Machine-learning estimates, not calculations

{"compound": "corundum alumina", "space_group": "No. 167", "system": "diffusion of interstitial phosphorus, singly positive", "method": "estimated HSE06", "migration barrier [eV]": 2.04}
{"compound": "ZrO2", "space_group": "P21/c", "system": "N migration by the interstitial mechanism, monoclinic, charge -1", "method": "estimated r2SCAN", "migration barrier [eV]": 2.01}
{"compound": "SiC", "space_group": "P63mc", "system": "Ti migration by the interstitial mechanism, 4H, charge 0", "method": "ML-predicted r2SCAN", "migration barrier [eV]": 2.64}
{"compound": "ZnSe", "space_group": "F-43m", "system": "Mn migration by the interstitial mechanism, zinc-blende, charge 0", "method": "ML-estimated r2SCAN", "migration barrier [eV]": 0.43}
{"compound": "magnesium oxide", "system": "diffusion of interstitial sodium, singly positive", "method": "ML-predicted r2SCAN", "migration barrier [eV]": 1.29}
{"compound": "aluminum nitride", "system": "diffusion of nitrogen-site phosphorus via nitrogen vacancies, singly negative", "method": "ML-estimated r2SCAN", "migration barrier [eV]": 4.87}
{"compound": "ZrN", "space_group": "Fm-3m", "system": "Cl migration by the vacancy mechanism, rock-salt, on N's site, paired with a vacancy of N", "method": "estimated r2SCAN", "migration barrier [eV]": 3.64}